Estimates, from a fitted model

ML-estimated thermal conductivity [W/(m K)]
Ru3Bi2S2 = 3.77
CuF = 2.26
SrPdO3 = 4.28
Fe2O7Ti2 = 5.8
Mg2Ge0.7Si0.3 = 3.88
Mn3Te6Ge2 = 1.60
Zn0.99Li0.01O = 32.0
GdO3Ta = 5.8
CeGe12Ru4 = 2.71
Nb3I7 = 1.24
As3Ca2Hg2 = 0.95
Zn0.68Cd0.32Se = 3.41
AlGaNi = 52
Fe3K3NiSe7 = 1.53
Bi4PdS8 = 1.12
As2La2Nd3O15Y3 = 1.33
potassium metathiosilicate (K2SiS3) = 1.25
ordered Rb1.5Na0.5Se = 1.14
LiY0.34Lu0.66F4 = 4.00
Mg4Cr6In4Fe3Se22 = 1.63
Fd-3m Y0.1Ce0.9Al2 = 12.8
CsCdBi = 0.99
Mn2RbSe2 = 1.72
FeNTa = 21.5